Approximate values: calculated results with some random noise added.

Our approximate HSE06+SOC estimate of the valence-band offset (InAs minus GaAs0.0625Sb0.9375) for an InAs/GaAsSb (93.75% Sb) heterostructure grown on GaSb(001) is -0.57 eV.
Method: approximate r²SCAN; property: lowest total energy found for defects 4.63 Å apart minus that of the nearest pair in the -3 charge state; structure: the C–Y complex (C_O–Y_Zr) in baddeleyite (ZrO2); value: -0.57 eV.
When the Sn–Y complex (Sn_Hf–Y_Hf) in monoclinic HfO2 is treated with approximate HSE06, the metastable charge-state transition level (−2/−3) under the CBM is 1.29 eV.
Using approximate r²SCAN, we find that the most negative segregation energy for palladium containing dissolved boron at 450 kelvin is about -0.85 eV.
The approximate r²SCAN prediction for the E_rel (replacing Ga, GaN atomic layer 3, ref. main interface site) of Mg substituting for Ga or In at the In0.25Ga0.75N/GaN(0001) interface (sheet concentration of 2.85×10¹⁴ atoms/cm²) is about 0.11 eV.
The approximate HSE06+SOC conduction-band offset (In0.375Al0.1875Ga0.4375Sb minus In0.5Ga0.5Sb) for an InGaSb (50% In)/In0.375Al0.1875Ga0.4375Sb heterostructure grown on InAs0.8125Sb0.1875(110) is about -0.01 eV.
We consider the AlInP2(112) [zincblende (110)]/SnO2(100) heterointerface, for which the approximate r2SCAN+rVV10 with HSE06 band edges valence-band offset (AlInP2 minus SnO2) is about 3.08 eV.
System: silver containing dissolved bismuth at 500 kelvin; functional: approximate r²SCAN; grain boundary segregation free energy: -0.09 eV.
Here the bulk-to-site segregation energy for Se_i in the a-Ti0.50Si0.50 layer of a contact to Si (site 1, coordination 4 Ti + 6 Si, wide sample #1) is given by approximate r2SCAN (VASP, relaxed) as -0.34 eV.
Within the approximate r2SCAN (Ansatz, relaxing) approximation, the segregation energy per defect for a Σ3(111) GB in Cu with B segregated to the large-volume substitutional site takes the value about -0.52 eV.
Note that the approximate HSE06 metastable charge-state transition level (−2/−3) under the CBM for the C–vacancy complex (C_P–Vac_In) in zincblende InP (F-43m) (remark: C_P–v_In can rearrange into a lower defect) is 0.2 eV.
For the Cl–P complex (Cl_C–P_Si) in 4H-SiC (P63mc), we find the approximate HSE06 charge-state transition level (+2/+1) referenced to the VBM to be 2.6 eV.
